Neural-network predictions for materials that may not exist.

According to ML-r2SCAN meta-GGA, amorphous Sr74Si18Ti8 oxynitride with 46% N (remark: a learned potential made the glass) has an ε(0) of 14.9. At the ML-r2SCAN meta-GGA level, Ta0.51Zr0.26Nb0.23O2.37 glass (remark: a learned potential made the glass) shows an ε(0) of 20.4. According to ML-r2SCAN meta-GGA, Si-N glass (37 at.% N, balance Si, density 2.445 g/cm³) (remark: a learned potential made the glass) has an ε(0) of 12.0. According to ML-r2SCAN meta-GGA, Si0.43Hf0.32Zr0.25O2 glass (remark: a learned potential made the glass) has an ε(0) of 11.1. According to ML-r2SCAN meta-GGA, silicon germanium oxynitride glass (Ge/(Si+Ge) = 0.07, N/(N+O) = 0.5) (remark: a learned potential made the glass) has an ε(0) of 6.38. At the ML-r2SCAN meta-GGA level, amorphous Ta47Fe43Si10 oxide (remark: a learned potential made the glass) shows an ε(0) of 15.1. At the ML-r2SCAN meta-GGA level, Al0.47Zr0.32Mg0.16Hf0.05O1.6 glass (remark: a learned potential made the glass) shows an ε(0) of 14.3. At the ML-r2SCAN meta-GGA level, amorphous Ge23As24Fe33S20 (remark: a learned potential made the glass) shows an ε(0) of 18.7. At the ML-r2SCAN meta-GGA level, hafnium silicon aluminum oxynitride glass (Si/(Hf+Si+Al) = 0.36, Al/(Hf+Si+Al) = 0.09, N/(N+O) = 0.16) (remark: a learned potential made the glass) shows an ε(0) of 12.8. According to ML-r2SCAN meta-GGA, amorphous Si58Ba32Fe10 oxynitride with 56% N (remark: a learned potential made the glass) has an ε(0) of 11.7. At the ML-r2SCAN meta-GGA level, amorphous Nb41Sr31C17Hf11 oxide (remark: a learned potential made the glass) shows an ε(0) of 14.8. At the ML-r2SCAN meta-GGA level, Si0.88Ti0.12Ox glass (remark: a learned potential made the glass) shows an ε(0) of 4.38. At the ML-r2SCAN meta-GGA level, Se0.58Ge0.24Te0.18 glass (remark: a learned potential made the glass) shows an ε(0) of 10.4. According to ML-r2SCAN meta-GGA, amorphous Ba81W19 oxide (remark: a learned potential made the glass) has an ε(0) of 15.3. According to ML-r2SCAN meta-GGA, Hf0.5Si0.27Nb0.16Al0.07O2.04 glass (remark: a learned potential made the glass) has an ε(0) of 12.9. According to ML-r2SCAN meta-GGA, amorphous W23Al12Se65 (remark: a learned potential made the glass) has an ε(0) of 11.5. According to ML-r2SCAN meta-GGA, Te0.55Ga0.3Ge0.1As0.05 glass (remark: a learned potential made the glass) has an ε(0) of 17.5. At the ML-r2SCAN meta-GGA level, Y0.65La0.12Si0.12Hf0.11O1.61 glass (remark: a learned potential made the glass) shows an ε(0) of 18.0. At the ML-r2SCAN meta-GGA level, amorphous Y65Sc27Ti8 oxide (remark: a learned potential made the glass) shows an ε(0) of 19.5. At the ML-r2SCAN meta-GGA level, Mg0.85Na0.15O0.92 glass (remark: a learned potential made the glass) shows an ε(0) of 9.4. According to ML-r2SCAN meta-GGA, Ge0.54Se0.23S0.13Al0.1 glass (remark: a learned potential made the glass) has an ε(0) of 18.3. According to ML-r2SCAN meta-GGA, In0.7Hf0.25Ga0.05O1.62 glass (remark: a learned potential made the glass) has an ε(0) of 17.0. According to ML-r2SCAN meta-GGA, amorphous Sc59Pt41 oxynitride with 47% N (remark: a learned potential made the glass) has an ε(0) of 23.4. At the ML-r2SCAN meta-GGA level, amorphous Zn77Ga23 oxide (remark: a learned potential made the glass) shows an ε(0) of 12.1. At the ML-r2SCAN meta-GGA level, P0.56B0.22Zr0.22O2.17 glass (remark: a learned potential made the glass) shows an ε(0) of 6.76. At the ML-r2SCAN meta-GGA level, hafnium aluminum oxynitride glass (Al/(Hf+Al) = 0.22, N/(N+O) = 0.39) (remark: a learned potential made the glass) shows an ε(0) of 20.9. According to ML-r2SCAN meta-GGA, Ta0.59Te0.34Si0.07O2.29 glass (remark: a learned potential made the glass) has an ε(0) of 18.1. At the ML-r2SCAN meta-GGA level, Zr0.56Ta0.34Hf0.1O2.17 glass (remark: a learned potential made the glass) shows an ε(0) of 21.8. According to ML-r2SCAN meta-GGA, amorphous Se67Hf33 oxide (remark: a learned potential made the glass) has an ε(0) of 10.3. According to ML-r2SCAN meta-GGA, zirconium magnesium hafnium oxynitride glass (Mg/(Zr+Mg+Hf) = 0.31, Hf/(Zr+Mg+Hf) = 0.25, N/(N+O) = 0.33) (remark: a learned potential made the glass) has an ε(0) of 22.2. At the ML-r2SCAN meta-GGA level, La0.95Ca0.05O1.48 glass (remark: a learned potential made the glass) shows an ε(0) of 25.9. At the ML-r2SCAN meta-GGA level, Hf0.48Mg0.4Al0.12O1.54 glass (remark: a learned potential made the glass) shows an ε(0) of 15.0.